According to ML-HSE06 with spin–orbit coupling, the AlAs₁₋ₓPₓ (x = 0.375)/InₓAl₁₋ₓAs (x = 0.375) heterojunction, pseudomorphic on GaAs(001) (remark: this method failed a lab check) has a conduction-band edge of In₀.₃₇₅Al₀.₆₂₅As above that of AlAs₀.₆₂₅P₀.₃₇₅ of 0.29 eV.